Learned estimates of DFT results for real and hypothetical materials.

We ran ML-r2SCAN with hybrid band edges on amorphous Ta0.6Tm0.4O2.1 on top of Si3Ge (remark: a learned potential made the glass; this method failed a lab check; 4f levels left out) and found that its electron barrier is 1.25 eV.
When P63/mmc BaAgSb(10-10) on C2/m SrBi2O4(100), fit 2 is calculated with ML-r2SCAN+rVV10 with HSE06 band edges, the valence offset (film less substrate) is 2.87 eV.
We ran ML-r2SCAN+rVV10 on Al2Zn3Bi2Os2Se8 (P21) (T = 300 K) and found that its isotopically pure lattice thermal conductivity is 3.9 W/(m K).
When the (0001) surface of CaPt2In (P63/mmc) is calculated with ML-r2SCAN+rVV10, the surface energy is 1.14 J/m².
We ran ML-PBEsol on Hf7Al2Co6Ru (P-3c1) and found that its shear modulus is 76 GPa.
When K migration by the vacancy mechanism in KInAs2O7 (P-1) (charge: 1, path: the easiest) is calculated with ML-HSE06 on a learned potential's paths, the migration barrier is 0.96 eV.
When the Cd (0001)/single-layer HfS2 contact is calculated with ML-r2SCAN+rVV10, the unrelaxed work of separation is 0.52 J/m².
We ran ML-r2SCAN with HSE06 band edges on a missing silicon atom in Sr2Si7O16 (R-3) (remark: further charges may be stable) and found that its transition level above valence band (0/-1) is 2.05 eV.